Provenance: each value below was estimated by a machine-learned model emulating the named method, and none was calculated or measured. Some random noise has been added.

The surrogate HSE06 number for the binding energy of the complex for neutral pair from neutral constituents (positive means attraction) of Cd on Si's site next to Ta on Ge's site in zinc-blende SiGe (F-43m, an ordered alloy) is 0.46 eV.
Method: surrogate HSE06; property: binding energy (positive if they attract) (between neutral defects); structure: a complex of Sc substituting for Si and Ru substituting for Ge (ScSi–RuGe) in zincblende GeSi (ordered alloy); value: about 1.14 eV.
Going by surrogate HSE06, the association energy (energy released on pairing) for neutral defects for Co on Ge's site next to Co on Ge's site in zinc-blende SiGe (F-43m, an ordered alloy) should be 0.5 eV.
With surrogate HSE06, the trap binding energy (last interstitial only, all species neutral, positive if trapped) for a single vanadium interstitial attached to a vacancy decorated with one Mg on adjacent substitutional sites in diamond cubic Si (Fd-3m) is 2.2 eV.
Surrogate HSE06 | a vacancy decorated with two Zn and two Mg on adjacent substitutional sites in diamond-cubic germanium (remark: all defects neutral) | overall binding energy | 3.5 eV
The surrogate HSE06 prediction for the interstitial binding energy (relative to the existing neutral cluster and a distant neutral interstitial, positive if bound) of diamond cubic Si (Fd-3m) containing an extra N atom between lattice sites attached to a dopant-vacancy complex of composition In3V is about 3.4 eV.
As for the defect in Ge made by adding the H_i defect to the vacancy-dopant cluster AsV, the trapping energy (energy released when the neutral cluster binds one more neutral interstitial) with surrogate HSE06 comes out at about 2.2 eV.
Turning to S_Ge-Sr_Si in zinc-blende SiGe (chemically ordered alloy), the surrogate HSE06 binding energy (positive if they attract) (between neutral defects) amounts to 3.2 eV.
For a system consisting of one Zn atom in an interstitial position added to the dopant-decorated vacancy B3V in diamond cubic Si (Fd-3m), the surrogate HSE06 interstitial binding energy (relative to the existing neutral cluster and a distant neutral interstitial, positive if bound) is 4.4 eV.
Using surrogate HSE06, we find that the binding energy of the complex for neutral pair from neutral constituents (positive if bound) for Sc on Ge's site next to interstitial Zr in zinc-blende SiGe (F-43m, an ordered alloy) is 2.5 eV.
